Estimates, from a fitted model

# ML-estimated forbidden gap [electron volts]; ML-estimated volume per atom [Å³]
Ba$_2$Cu$_2$O$_2$Se$_2$Zn | 2.17 18.5
GeSe$_4$SrZn | 2.45 27
NaInS2O6 | 4.82 14.0
CsMg0.2Cd3.8In5Se12 | 1.76 29
Ag5Te2F | 0.89 21
In$_{0.25}$Ga$_{0.75}$Ag$_{1.75}$Sb$_{5.75}$Se$_{11}$ | 1.01 26
Ga$_{0.05}$In$_{0.95}$P | 1.43 25
Ag$_9$C$_3$Li$_2$S$_5$Tb | 1.71 17.8